A fitted model's guesses for possibly hypothetical materials:

According to ML-r²SCAN, InMgRh2 (space group P4/mmm, #123) has a ħω_p of 5.68 eV.